Estimates, from a fitted model

Table. ML-estimated band gap energy [eV].
Rb2Al2Si4SbAs7 is 1.48
gadolinium iron sulfide (GdFeS₃) (P6₃cm) is 0.83
silver aluminum gallium oxide (AgAl₀.₃₅Ga₀.₆₅O₂) is 2.64
hafnium copper sulfide (HfCu₂S₃) is 1.52
lead strontium sulfide (Pb₀.₉Sr₀.₁S) is 0.91
vanadium copper palladium oxide (V₂Cu₁.₃Pd₀.₇O₇) is 1.93
Se₀.₁₅Si₀.₈₅O₂ is 5.98
NaCr4Ag4Se6O32 is 2.03
Ca3FeMnO6 is 1.67
In1.85Cu0.15Se2.3 is 1.21
Li₀.₅GePb₁.₆₉₇₅Sr₀.₀₅₂₅O₄ is 3.50
BaPr₄Sb₂Te₂O₁₀ is 2.27
tin cadmium selenide (Sn₀.₈₄₇₅Cd₀.₁₄₉₅Se) is 0.78
GaP₀.₉₇As₀.₀₃F₅ is 6.33
CsIBr₄O₂ is 2.31
tantalum cadmium bismuth oxide (TaCd₂BiO₆) is 2.81